Output of a DFT surrogate for real and hypothetical materials (not calculations).

## CuCr3Ru4(LaO3)8 (P1, no. 1), neutral vacant O site (VO)
ML-DFT (r2SCAN) results
vacancy-induced change in total magnetic moment: -0.003 μ_B

## AgCd2AlSe4 (Pmn2_1, no. 31), neutral vacant Se site (VSe)
ML-DFT (r2SCAN) results
vacancy-induced change in total magnetic moment: 0.001 μ_B

## Rh3Ru8Au5 (P4/mmm, no. 123), neutral vacant Ru site (VRu)
ML-DFT (r2SCAN) results
vacancy-induced change in total magnetic moment: 0.009 μ_B

## Mn3Sn8Te3Se12 (R3, no. 146), neutral vacant Te site (VTe)
ML-r²SCAN+rVV10 results
vacancy-induced change in total magnetic moment: 0.002 μ_B

## ScPd2Cu (Fm-3m, no. 225), neutral vacant Cu site (VCu)
ML-DFT (r2SCAN) results
vacancy-induced change in total magnetic moment: -0.001 μ_B

## NiSO4 (Cmcm, no. 63), neutral vacant Ni site (VNi)
ML-DFT (r2SCAN) results
vacancy-induced change in total magnetic moment: 2.451 μ_B

## Se (Cc, no. 9), neutral vacancy (VSe)
ML-r²SCAN+rVV10 results
vacancy-induced change in total magnetic moment: 0.000 μ_B

## MgNi6Sn6 (P6/mmm, no. 191), neutral vacant Sn site (VSn)
ML-DFT (r2SCAN) results
vacancy-induced change in total magnetic moment: 0.001 μ_B